* FeOCl [P42/m]: ML-r2SCAN+U (remark: without LO-TO splitting) highest Γ-point phonon frequency 673 cm⁻¹
* strontium beryllium oxide SrBe₃O₄ [No. 190]: ML-r2SCANh (remark: without LO-TO splitting) highest Γ-point phonon frequency 1045 cm⁻¹
* chromium tantalum oxide CrTaO₄ [No. 10]: ML-r2SCAN+U (remark: without LO-TO splitting) highest Γ-point phonon frequency 842 cm⁻¹
* Nb4FeOs3Sb4 [P-43m]: ML-r2SCAN meta-GGA (remark: without LO-TO splitting) highest Γ-point phonon frequency 244 cm⁻¹
* CuNiP4S12 [C2/c]: ML-r2SCAN meta-GGA (remark: without LO-TO splitting) highest Γ-point phonon frequency 633 cm⁻¹
* TiSi₉NiGe₂ [No. 65]: ML-r2SCAN meta-GGA (remark: without LO-TO splitting) highest Γ-point phonon frequency 467 cm⁻¹
* Bi2Se2S [R-3m]: ML-HSE06+D3 (remark: without LO-TO splitting) highest Γ-point phonon frequency 228 cm⁻¹
* Sn₃Ir₂Pd₄Se₇S₂ [No. 123]: ML-r2SCAN+rVV10 (remark: without LO-TO splitting) highest Γ-point phonon frequency 350 cm⁻¹